README: all listed values are machine-learned estimates of what the stated method would give and should not be cited as calculations or measurements. Some random noise has been added.

Note that the ML-estimated HSE06 association energy (energy released on pairing) for neutral pair from neutral constituents for the Mo–Na complex (Mo_{Ga}–Na_{i}) in CuAu-I ordered InGaAs2 (P-4m2, chemically ordered alloy) is 0.2 eV.
Within ML-estimated HSE06, the neutral-pair binding energy for 1L MoSe<sub>2</sub> containing an adsorbed F atom and a single P atom replacing Se as nearest neighbours comes to 2.9 eV.
Within ML-estimated HSE06, the E<sub>b</sub> (neutral pair from neutral constituents, positive = bound) for a nearest-neighbor W<sub>i</sub>–N<sub>Se</sub> pair in 2H-tungsten diselenide (P6<sub>3</sub>/mmc) comes to 1.9 eV.
Applied to a selenium–chromium defect pair (Se_O–Crᵢ) in anatase TiO₂, ML-estimated HSE06 gives the binding energy Eb for neutral pair from neutral constituents (energy cost of separating the pair) as 0.1 eV.
In this work, the pair binding energy (neutral defects, energy released on pairing) for interstitial C next to interstitial Hf in alpha-quartz GeO2 (P3121) at the ML-estimated HSE06 level is 2.0 eV.
The predicted E_bind (energy released on pairing) for neutral defects for a Bi–Pd defect pair (Bi_W–Pd_i) in 2H-WS2 (P63/mmc, hexagonal), using ML-estimated HSE06, is 1.32 eV.
With exchange and correlation described by ML-estimated HSE06, the pairing energy for neutral pair from neutral constituents (energy released on pairing) for Ag on Ge's site next to interstitial C in alpha-quartz GeO2 (P3121) is 4.5 eV.
For the binding energy (positive if they attract) (between neutral defects) of a vacancy–chlorine defect pair (VZr–ClO) in zircon (ZrSiO$_{4}$), ML-estimated HSE06 yields about 6.9 eV.
For a system consisting of the (Zn$_{Sn}$–Ru$_{Sn}$) defect complex in cassiterite (SnO$_{2}$), the ML-estimated HSE06 binding energy (isolated defects minus complex) for neutral defects is 1.2 eV.
For the binding energy Eb for neutral pair from neutral constituents (positive if bound) of B substituting for Y complexed with Ni substituting for Y in cubic Y2O3, ML-estimated HSE06 yields 1.1 eV.
In the case of a chromium–vacancy defect pair (Cr_i–Va_Te) in zincblende ZnTe, the binding energy of the complex (positive means attraction) for neutral defects from ML-estimated HSE06 is 1.3 eV.
Our ML-estimated HSE06 estimate of the pair binding energy (neutral pair from neutral constituents, isolated defects minus complex) for a vacancy–Ta defect pair (V_O–Taᵢ) in cuprite (Cu₂O) is about 0.24 eV.
For Ba on Sc's site next to interstitial O in cubic Sc2O3 (Ia-3), the ML-estimated HSE06 binding energy (positive if they attract) (between neutral defects) is about 0.3 eV.
When the Pt_Hf–Li_Hf complex in HZO (Pc, ordered mixed crystal) is treated with ML-estimated HSE06, the pairing energy for neutral pair from neutral constituents (positive if bound) is 1.4 eV.
We consider the (Ga_Ti + N_i) complex in antiferrodistortive TiSrO3, for which the ML-estimated HSE06 pair binding energy (neutral pair from neutral constituents, energy cost of separating the pair) is 0.4 eV.
